{"formula": "Cl₁₀ORb₄Ru₂", "sg": "#139", "xc": "ML-r2SCAN+rVV10", "hole eff. mass [m_0]": 4}
{"formula": "LiNi₈O₉", "sg": "#148", "case": "neutral Li-site vacancy (V_Li), Li-rich regime", "xc": "ML-r²SCAN", "defect formation energy [eV]": 3.0}
{"formula": "Sn7H6FeN4O2", "sg": "P21/c", "xc": "ML-r2SCAN+rVV10", "hole eff. mass [m_0]": 3}
{"formula": "CaIrPt₂", "sg": "#63", "case": "(041) surface", "xc": "ML-r²SCAN", "WF [eV]": 3.9}
{"formula": "CdSe₀.₆₂₅S₀.₃₇₅–Al₀.₀₆₂₅In₀.₉₃₇₅As heterointerface, strained to InAs (110)", "xc": "ML-HSE06+SOC", "remark": "this method failed a lab check", "VBO (CdS₀.₃₇₅Se₀.₆₂₅ − In₀.₉₃₇₅Al₀.₀₆₂₅As) [eV]": -0.9}
{"formula": "MgP", "sg": "#189", "case": "temp. 300 K", "xc": "ML-r2SCAN+rVV10", "κL (isotopically pure) [W/(m K)]": 8}
{"formula": "GaAs(100) grown on SrMg₂As₂(0001)", "xc": "ML-r2SCAN+rVV10 with HSE06 band edges", "VBO (GaAs − SrMg₂As₂) [eV]": 0.6}
{"formula": "CaSr/ZrO₂ stack", "xc": "ML-r²SCAN", "remark": "a learned potential made the glass; this method failed a lab check", "effective workfunction Φ_eff [eV]": 3.5}